Surrogate-model predictions

Within ML-estimated HSE06, C on O's site next to Cu on Hf's site in m-HfO2 (remark: shallow levels aren't counted) is found to have a ε(+4/+3) referenced to the valence band edge of 1.63 eV.
Within estimated HSE06, the Ge_Si-Y_Si pair in alpha-quartz SiO2 [P3221] (remark: shallow levels aren't counted) is found to have a position of the +2/+1 level above the VBM of 0.15 eV.
Within ML-HSE06, a Co interstitial next to an O interstitial in bixbyite In2O3 (remark: shallow levels aren't counted) is found to have a +3/+2 level relative to the VBM of 0.66 eV.
A Zn_Al substitution paired with substitutional Zn on the Al sublattice in wurtzite AlN was studied in ML-estimated HSE06 (remark: shallow levels aren't counted), where its ε(-1/-2) referenced to the valence band edge equals 1.76 eV.
Within surrogate HSE06, a defect pair of C-site vanadium and a C-site vacancy in 4H-SiC [P63mc] (remark: shallow levels aren't counted) is found to have a (0/+) CTL above the VBM of 1.67 eV.
W at a site normally held by Hf as a nearest neighbour of the Br-on-O substitution in HfZrO4 [Pc] (an ordered alloy) was studied in estimated HSE06 (remark: shallow levels aren't counted), where its transition level above valence band (-3/-5) equals 5.31 eV.
P substituting for Ga in the first coordination shell of the V_N defect in wurtzite GaN was studied in ML-predicted HSE06 (remark: shallow levels aren't counted), where its energy of the +1/0 transition above the valence band top equals 2.97 eV.
Interstitial Cu directly beside Ga substituting for O in orthorhombic Si2N2O was studied in ML-predicted HSE06 (remark: shallow levels aren't counted), where its energy of the +4/+3 transition above the valence band top equals 0.33 eV.
C on O's site next to Lu on Ga's site in beta-Ga2O3 [C2/m] was studied in ML-HSE06 (remark: shallow levels aren't counted), where its position of the +2/+1 level above the VBM equals 2.43 eV.